Estimates for ideal, clean interfaces

| formula | method | remark | W_sep [J m-2] |
|---|---|---|---|
| cementite-type Cr3C (001) deposited on orthorhombic BaBr2 (100) | ML-estimated r2SCAN+rVV10 | this method failed a lab check: work of separation | 1.04 |
| TaN (10-11) (P-62m) deposited on cubic Nb3Ge (110) | ML-estimated r2SCAN+rVV10 | - | 4.25 |